Compound  Space group  Case  Functional  Remark  Result
USr2Na3Te6  C2/m, no. 12  -  ML-r2SCAN+rVV10  without LO-TO splitting  maximum zone-center phonon frequency (no LO-TO splitting) 172 cm-1
Cu16Cr8B8S5O35  Pbam, no. 55  -  ML-r2SCAN+U and HSE06  -  ε_∞ 4.58
ScTeS  Pnma  -  ML-r2SCAN  -  K_0 50.6 GPa
interface of K0.5Ag0.5SbO3 with KTaO3 (substrate: PrScO3(001))  -  -  an ML model of a dielectric-dependent hybrid + spin-orbit coupling  this method failed a lab check  conduction band offset (second layer relative to the first layer) 2.04 eV
LaAlO3  Cmcm  Zr on La's site  ML-DD-RSH-CAM  further charges may be stable  (−/0) level relative to the valence band maximum 7.23 eV
Zr6Si  C2/m, no. 12  Si–Zr exchange defect, charge: 0  ML-r2SCAN  -  total energy change on exchanging the positions of two nearby atoms 1.78 eV
AlCu2BS4  I-4, no. 82  N(S)  ML-HSE06  further charges may be stable  (−/0) level relative to the valence band maximum 0.53 eV
film of Pt3Sn (111) on WO3 (001)  -  -  ML-r2SCAN+rVV10  this method failed a lab check  work of separation W_sep 0.58 J m⁻²